# Properties predicted by machine learning for materials that may not exist (not first-principles results)

| Formula | Symmetry | System | Method | Remark | Result |
|---|---|---|---|---|---|
| a-Ge–Si–Se (23 at.% Ge, 36 at.% Si and 41 at.% Se) | - | - | ML-r2SCAN+rVV10 | a learned potential made the glass | dens. 3.82 g/cm³ |
| Y2Ni2Ga7Ge | Amm2 | (010) surface | ML-r2SCAN | - | WF 4.19 eV |
| LiHgVO$_4$ | P$\bar{1}$ | - | ML-r2SCANh | - | static k value 9.8 |
| Sr9Bi2Te6 | Iba2 | - | ML-r2SCAN+rVV10 | - | estimated electronic band gap 1.33 eV |
| Cs$_2$Li$_2$GeO$_4$(101) | P$\bar{1}$ | from the bulk band edges | ML-HSE06 | - | IP 4.48 eV |
| 2L-CrTe$_3$ | - | - | ML-r2SCAN+rVV10 | this method failed a lab check | energy per unit area required to separate the layers 0.417 J/m2 |
| K$_2$Ba(10$\bar{1}$0) | P6$_3$/mmc | - | ML-r2SCAN+rVV10 | - | γ$_{surf}$ 0.18 J/m2 |
| GeC | F$\bar{4}$3m | - | ML-r2SCANh | - | ε$_∞$ 7.08 |